Estimated by a model fitted to DFT

We ran estimated r2SCAN+rVV10 on Cmcm Zr3AlN(001) on Fd-3m Si(111) (remark: this method failed a lab check: work of separation) and found that its work of separation is 2.98 J/m².

We ran estimated r2SCAN+rVV10 on IrGe(011) on top of platinum(100) and found that its work of separation is 3.51 J/m².

When yttrium tantalate (010) on top of barium molybdate (101) is calculated with estimated r2SCAN+rVV10, the work of separation is 0.72 J/m².

We ran estimated r2SCAN+rVV10 on cesium fluoride (100) on top of tetragonal germanium dioxide (101) and found that its work of separation is 0.36 J/m².

When chromium antimonide (101̄0) on top of LaRu₂(100) is calculated with estimated r2SCAN+rVV10, the work of separation is 2.85 J/m².

We ran estimated r2SCAN+rVV10 on neodymium antimonide (100) on top of ruthenium dioxide (101) and found that its work of separation is 2.09 J/m².

When C2/m Nb6C5(110) on Pnma PdSi(101) is calculated with estimated r2SCAN+rVV10, the work of separation is 3 J/m².

We ran estimated r2SCAN+rVV10 on aluminum(100) on top of manganese selenide (100) (remark: this method failed a lab check: work of separation) and found that its work of separation is 0.99 J/m².